Estimated by a model fitted to DFT

{"compound": "Im-3m Mo(100) on Pnma TiB(210)", "method": "ML-r2SCAN+rVV10", "work of separation [J/m²]": 5.53}
{"compound": "Fm-3m ScB12(111) on Pnnm RuP2(010)", "method": "ML-r2SCAN+rVV10", "remark": "this method failed a lab check: work of separation", "work of separation [J/m²]": 3.14}
{"compound": "KI(100) grown on SnO2(100)", "method": "ML-r2SCAN+rVV10", "work of separation [J/m²]": 0.43}
{"compound": "AgScSe2(10-10) grown on La2Pd2O5(100)", "method": "ML-r2SCAN+rVV10", "work of separation [J/m²]": 1.36}
{"compound": "ThO2(110) grown on K3As(0001)", "method": "ML-r2SCAN+rVV10", "work of separation [J/m²]": 0.6}
{"compound": "Pm-3m TbZn(110) on Fm-3m Na2Te(110)", "method": "ML-r2SCAN+rVV10", "remark": "this method failed a lab check: work of separation", "work of separation [J/m²]": 1.02}
{"compound": "K(110)/HfSi(210)", "method": "ML-r2SCAN+rVV10", "remark": "this method has passed no lab check, and failed one on pairs that react", "work of separation [J/m²]": 0.85}
{"compound": "Re(10-11) grown on Cs2S(101)", "method": "ML-r2SCAN+rVV10", "remark": "this method failed a lab check: work of separation", "work of separation [J/m²]": 0.71}
{"compound": "Au2O3(110) grown on WSe2(0001)", "method": "ML-r2SCAN+rVV10", "work of separation [J/m²]": 0.77}
{"compound": "Th(110) grown on hexagonal CdSe(11-20)", "method": "ML-r2SCAN+rVV10", "remark": "this method failed a lab check: work of separation", "work of separation [J/m²]": 1.87}
{"compound": "NbGa3(001) grown on MgSiAs2(101)", "method": "ML-r2SCAN+rVV10", "remark": "this method failed a lab check: work of separation", "work of separation [J/m²]": 1.71}
{"compound": "Mo(110)/CeO2(111)", "method": "ML-r2SCAN+rVV10", "remark": "this method failed a lab check: a work of adhesion's change between two substrates", "work of separation [J/m²]": 2.63}